Estimates from a network trained on simulations for materials that may not exist:

compound & symmetry & system & theory & remark & result \\
\hline
cubic intermetallic La3Au3Bi4 & I-43d & Au vacancy defect, growth conditions most conducive to defect formation & ML-r2SCAN+rVV10 with HSE06 band edges & further charges may be stable & formation energy with Fermi level in mid gap 0.27 eV \\
trigonal Te & P3_121 & substitutional As dopant, growth conditions most conducive to defect formation & ML-r2SCAN+rVV10 with HSE06 band edges & further charges may be stable & formation energy with Fermi level in mid gap 0.22 eV \\
orthorhombic InAsO4 & Pnma & O-site Cl & an ML model of the study of a defect (r2SCAN, against HSE06's band edges) & further charges may be stable & defect's formation energy in mid-gap, under the growth that favours it 0.88 eV \\
orthorhombic yttrium aluminum nitride (YAl4N5) & Cmmm & Al vacancy defect, growth conditions most conducive to defect formation & ML-r2SCAN with HSE06 band edges & further charges may be stable & formation energy with Fermi level in mid gap 3.49 eV \\
monoclinic MgBeAl4Si2N8 & Pm & H interstitial defect & an ML model of the study of a defect (r2SCAN, against HSE06's band edges) & further charges may be stable & defect's formation energy in mid-gap, under the growth that favours it 1.91 eV \\
monoclinic InNbO4 & - & H interstitial defect, growth conditions most conducive to defect formation & ML-r2SCAN with HSE06 band edges & further charges may be stable & formation energy with Fermi level in mid gap -0.08 eV \\
double perovskite Ba2InSbO6 & - & O-site N, growth conditions most conducive to defect formation & ML-r2SCAN with HSE06 band edges & further charges may be stable & formation energy with Fermi level in mid gap 3.06 eV \\
monoclinic Li2CdSiSe2S2 & C2 & Se-site N, growth conditions most conducive to defect formation & ML-r2SCAN with HSE06 band edges & further charges may be stable & formation energy with Fermi level in mid gap 2.56 eV \\
rhombohedral titanium niobium oxide (TiNb3O6) & R-3 & O-site S, growth conditions most conducive to defect formation & ML-r2SCAN with HSE06 band edges & further charges may be stable & formation energy with Fermi level in mid gap 1.47 eV \\
hexagonal ordered W0.5Mo0.5Te2 & P-6m2 & H interstitial defect & an ML model of the study of a defect (r2SCAN, against HSE06's band edges) & further charges may be stable & defect's formation energy in mid-gap, under the growth that favours it 1.17 eV \\
chalcopyrite MgSnP2 & - & P vacancy defect, growth conditions most conducive to defect formation & ML-r2SCAN with HSE06 band edges & further charges may be stable & formation energy with Fermi level in mid gap 1.89 eV \\
cubic In2Ge2O7 & - & Ge-site As, growth conditions most conducive to defect formation & ML-r2SCAN with HSE06 band edges & further charges may be stable & formation energy with Fermi level in mid gap -0.53 eV \\
tetragonal platinum sulfide (PtS) & P4_2/mmc & S-site F, growth conditions most conducive to defect formation & ML-r2SCAN with HSE06 band edges & further charges may be stable & formation energy with Fermi level in mid gap 1.33 eV \\
LiBeP & P4/nmm & Ga on Li's site, in the growth that favours it most & ML-r2SCAN with HSE06 band edges & further charges may be stable & formation energy with Fermi level in mid gap 2.04 eV \\
orthorhombic lanthanum aluminum oxide (La3AlO6) & Cmc2_1 & La self-interstitial, growth conditions most conducive to defect formation & ML-r2SCAN with HSE06 band edges & further charges may be stable & formation energy with Fermi level in mid gap 1.44 eV \\
Zn2TeSe & P-4m2 & As on Se's site & an ML model of the study of a defect (r2SCAN+rVV10, against HSE06's band edges, with one trapped carrier's self-interaction removed) & further charges may be stable & defect's formation energy in mid-gap, under the growth that favours it 0.09 eV \\